Output of a DFT surrogate for real and hypothetical materials (not calculations):

ML-DFT (r2SCAN) gives Mg6Au5Ag [Immm] an unscreened Drude plasma frequency ħω_p of 8.04 eV.
ML-DFT (r2SCAN) gives Al4Ca3Ru2 [No. 12] an unscreened Drude plasma frequency ħω_p of 2.95 eV.
ML-DFT (r2SCAN) predicts that Ba2Ca3Y3Ga30Co2 [R3m] has an unscreened Drude plasma frequency ħω_p of 2.96 eV.
ML-DFT (r2SCAN) predicts that InLa6Mg [No. 139] has an unscreened Drude plasma frequency ħω_p of 2.63 eV.
ML-DFT (r2SCAN) gives CuCo3Al [C2/m] an unscreened Drude plasma frequency ħω_p of 5.42 eV.
ML-DFT (r2SCAN) predicts that GeMnPd2Sr [No. 44] has an unscreened Drude plasma frequency ħω_p of 3.41 eV.
ML-DFT (r2SCAN) gives Ga3Hf2Ru [No. 166] an unscreened Drude plasma frequency ħω_p of 4.15 eV.
ML-DFT (r2SCAN) predicts that LiPd2Si [No. 139] has an unscreened Drude plasma frequency ħω_p of 6.85 eV.
ML-DFT (r2SCAN) gives PdRhZn2 [No. 115] an unscreened Drude plasma frequency ħω_p of 5.72 eV.
ML-DFT (r2SCAN) predicts that Ca5Ga6Mg [No. 71] has an unscreened Drude plasma frequency ħω_p of 4.33 eV.
ML-DFT (r2SCAN) predicts that AuRhW2 [No. 123] has an unscreened Drude plasma frequency ħω_p of 5.89 eV.
ML-DFT (r2SCAN) gives Fe6ScTi5 [No. 71] an unscreened Drude plasma frequency ħω_p of 4.18 eV.
ML-DFT (r2SCAN) gives Ga4Pt5RhSbZr2 [No. 156] an unscreened Drude plasma frequency ħω_p of 3.68 eV.
ML-DFT (r2SCAN) predicts that Rh3Ta4 [No. 139] has an unscreened Drude plasma frequency ħω_p of 5.02 eV.
ML-DFT (r2SCAN) predicts that AlMn3 [No. 47] has an unscreened Drude plasma frequency ħω_p of 3.20 eV.
ML-DFT (r2SCAN) predicts that CaLa6Ru5 [No. 65] has an unscreened Drude plasma frequency ħω_p of 2.87 eV.
ML-r2SCAN+rVV10 predicts that S4Sb3 [No. 166] has an unscreened Drude plasma frequency ħω_p of 3.22 eV.
ML-DFT (r2SCAN) predicts that Ba3Cu3Pd2 [No. 63] has an unscreened Drude plasma frequency ħω_p of 2.53 eV.
ML-r2SCAN+rVV10 predicts that CuInPt2Sn2 [No. 5] has an unscreened Drude plasma frequency ħω_p of 5.51 eV.
ML-DFT (r2SCAN) predicts that AuFeNi2 [No. 47] has an unscreened Drude plasma frequency ħω_p of 6.27 eV.
ML-DFT (r2SCAN) predicts that GeN2Zr [No. 141] has an unscreened Drude plasma frequency ħω_p of 4.35 eV.
ML-DFT (r2SCAN) gives Al5CuY3 [No. 189] an unscreened Drude plasma frequency ħω_p of 3.25 eV.
ML-DFT (r2SCAN) gives ThMgNi4 [P4bm] an unscreened Drude plasma frequency ħω_p of 2.68 eV.
ML-DFT (r2SCAN) predicts that Y2La2O7 [Fd-3m] has an unscreened Drude plasma frequency ħω_p of 1.29 eV.